ML estimates for real and hypothetical materials (not simulated directly):

[ML-r²SCAN] monoclinic SnAu2RhBa8 (#10): imaginary dielectric function ε2 (interband only) at 3 eV = 4.98